# Neural-network predictions

Calculations on Rb2Ba6Sb5HO [Pbca] with ML-r2SCAN meta-GGA yield a m_h of 1.4 m0.

Calculations on FeGa2 [R32] with ML-GW (G₀W₀@HSE06) yield an estimated electronic band gap of 0.3 eV.

With ML-r2SCAN with HSE06's shift, we obtain for non-crystalline SiO2–Al2O3–B2O3–P2O5 (52.9 mol% SiO2, 25.7 mol% Al2O3, 16.9 mol% B2O3, 4.4 mol% P2O5) (remark: a learned potential made the glass; this method failed a lab check) an estimated Tauc gap energy E_T of 6.9 eV.

Calculations on amorphous B66Y34 oxynitride with 40% N with ML-r2SCAN+rVV10 (remark: a learned potential made the glass) yield an energy of formation ΔE_f of -2.3 eV atom⁻¹.

With ML-r2SCAN with HSE06's shift, we obtain for non-crystalline SiO2–P2O5–HfO2 (76.5 mol% SiO2, 9.3 mol% P2O5, 14.2 mol% HfO2) (remark: a learned potential made the glass; this method failed a lab check) an estimated Tauc gap energy E_T of 6.7 eV.

With ML-r2SCAN+rVV10, we obtain for CaAs2F12 [P-1, no. 2] (T/K = 300) a κ_lat without phonon-isotope scattering of 0.9 W m⁻¹ K⁻¹.

With an ML model of a dielectric-dependent hybrid + SOC, we obtain for β-In0.25Ga1.75O3/β-AlIn0.5Ga0.5O3 on β-Al1.25Ga0.75O3(001) (remark: this method failed a lab check) a hole barrier from β-In0.25Ga1.75O3 into β-AlIn0.5Ga0.5O3 of -0.1 eV.

Calculations on the oxygen vacancy in BaY2O4 (barium yttrium oxide) [P1, no. 1] with ML-r2SCAN with HSE06 band edges (remark: further charges may be stable) yield an E(0/+1) - E_VBM of 4.1 eV.

With ML-r2SCAN+rVV10 with HSE06 band edges, we obtain for a tetragonal Ba2Nb5O9 (001) contact to cubic AlP (110) (remark: this method failed a lab check) a Schottky barrier to the conduction band of 0.4 eV.

With ML-r2SCAN meta-GGA, we obtain for a (120)-oriented surface of HgCu3 [Pmn2_1, no. 31] an E_vac − E_F of 4.5 eV.

With ML-r2SCAN with HSE06's shift, we obtain for non-crystalline Al2O3–Bi2O3–TiO2 (46.2 mol% Al2O3, 24.8 mol% Bi2O3, 29.1 mol% TiO2) (remark: a learned potential made the glass; this method failed a lab check) an estimated Tauc gap energy E_T of 4.0 eV.

With ML-r2SCAN+rVV10, we obtain for a (110)-oriented surface of SnMnAg2Te4 [Pmn2_1, no. 31] a specific surface energy of 0.3 J/m².

With ML-r2SCAN+rVV10, we obtain for NiAl (110) deposited on MgF2 (101) (remark: this method failed a lab check) an interfacial work of separation of 0.5 J/m².

Calculations on AgBa/a-HfO2 with ML-r2SCAN meta-GGA (remark: a learned potential made the glass; this method failed a lab check) yield a Φ_m,eff of 3.3 eV.

Calculations on the ML PdS2/Mg (10-10) interface with ML-r2SCAN+rVV10 with HSE06 band edges (remark: this method failed a lab check) yield a Schottky barrier to the conduction band of 0.6 eV.

With ML-r2SCAN+rVV10 with HSE06 band edges, we obtain for the ML WSi2N4/ZrSiSe interface (remark: this method failed a lab check) a Schottky barrier to the conduction band of 2.0 eV.